ML estimates (not first-principles results):

Task: estimate the ML-r2SCAN result for the (131) surface of Hf2Se3 (C2/m).
Answer: work function Φ 3.9 eV

Q: What does ML-r2SCAN give for the (11̄0) surface of ZrTa₃N₆ (#1)?
A: The work function Φ is 4.0 eV.

Task: estimate the ML-r2SCAN result for the (001) surface of Nb₄NiSi (#124).
Answer: work function Φ 4.4 eV

Q: What does ML-r2SCAN give for the (010) surface of NbRh2Pd2 (Cmcm)?
A: The work function Φ is 4.6 eV.